Compound & Space group & Case & Theory & Median free path (heat carriers) [nm] \\
\hline
BiNbIrO6 & P-31c & at 300 K & ML-r2SCAN+U & 5.3 \\